Within ML-r²SCAN, quasi-harmonic to first order, tetragonal Al2AsP (I-42d, #122) is found to have an average linear CTE at 300 K (r2SCAN) of 3.9 ×10⁻⁶ K⁻¹.

MnPb2O4 (Fd-3m) was studied in ML-r²SCAN+rVV10, quasi-harmonic to first order, where its average linear CTE at 300 K (r2SCAN) equals 6.7 ×10⁻⁶ K⁻¹.

tetragonal As2CoNiY (I-4m2, #119) was studied in ML-r²SCAN, quasi-harmonic to first order, where its average linear CTE at 300 K (r2SCAN) equals 12.2 ×10⁻⁶ K⁻¹.

trigonal Cd2Li7Na7O9 (P-3, #147) was studied in ML-r²SCAN, quasi-harmonic to first order, where its average linear CTE at 300 K (r2SCAN) equals 20.1 ×10⁻⁶ K⁻¹.

Within ML-r²SCAN, quasi-harmonic to first order, tetragonal BeCd4S5 (I-4, #82) is found to have an average linear CTE at 300 K (r2SCAN) of 5.6 ×10⁻⁶ K⁻¹.

orthorhombic GeNiOs (Imma, #74) was studied in ML-r²SCAN, quasi-harmonic to first order, where its average linear CTE at 300 K (r2SCAN) equals 8.4 ×10⁻⁶ K⁻¹.

Within ML-r²SCAN, quasi-harmonic to first order, hexagonal RuScSi is found to have an average linear CTE at 300 K (r2SCAN) of 7.8 ×10⁻⁶ K⁻¹.

Within ML-r²SCAN, quasi-harmonic to first order, tetragonal C5MgTa4 (I4/m, #87) is found to have an average linear CTE at 300 K (r2SCAN) of 6.2 ×10⁻⁶ K⁻¹.

Within ML-r²SCAN, quasi-harmonic to first order, SrTi2SnO6 (R3m) is found to have an average linear CTE at 300 K (r2SCAN) of 8.9 ×10⁻⁶ K⁻¹.

Within ML-r²SCAN+rVV10, quasi-harmonic to first order, cubic CMgY3 (Pm-3m, #221) is found to have an average linear CTE at 300 K (r2SCAN) of 8.0 ×10⁻⁶ K⁻¹.

cubic Dy3Li3Sb4 (I-43d, #220) was studied in ML-r²SCAN, quasi-harmonic to first order, where its average linear CTE at 300 K (r2SCAN) equals 16.2 ×10⁻⁶ K⁻¹.

Within ML-DFT-r2SCAN, Zn8SSe7 (F-43m) is found to have an average linear thermal expansivity at T = 300 K of 8.0 ×10⁻⁶ K⁻¹.